Task: estimate the ML-r2SCAN meta-GGA result for Tl3Pd on amorphous Al2O3 (remark: a learned potential made the glass).
Answer: work of separation W_sep without relaxation 0.3 J/m^2

Q: What does ML-r2SCAN meta-GGA give for the interface between Cr3Sb and a-Al2O3 (remark: a learned potential made the glass)?
A: The work of separation W_sep without relaxation is 0.4 J/m^2.

Task: estimate the ML-r2SCAN meta-GGA result for the interface between crystalline NbAlN2 and a-HfO2, with 7 interfacial O atoms per nm² (remark: a learned potential made the glass).
Answer: work of separation W_sep without relaxation 4.9 J/m^2

Task: estimate the ML-r2SCAN meta-GGA result for the interface between Ti3Pb and a-HfO2 (remark: a learned potential made the glass).
Answer: work of separation W_sep without relaxation 2.3 J/m^2

Task: estimate the ML-r2SCAN meta-GGA result for the interface between MnTi and a-ZrO2, with 4.5 interfacial O atoms per nm² (remark: a learned potential made the glass).
Answer: work of separation W_sep without relaxation 4.1 J/m^2

Task: estimate the ML-r2SCAN meta-GGA result for the interface between Mg3Sn and a-ZrO2 (remark: a learned potential made the glass).
Answer: work of separation W_sep without relaxation 1.9 J/m^2

Task: estimate the ML-r2SCAN meta-GGA result for TaCa3 on amorphous Al2O3 (remark: a learned potential made the glass).
Answer: work of separation W_sep without relaxation 2.8 J/m^2

Q: What does ML-r2SCAN meta-GGA give for crystalline Nb3TaC4 on amorphous Al2O3 with 7 O/nm² between them (remark: a learned potential made the glass)?
A: The work of separation W_sep without relaxation is 1.8 J/m^2.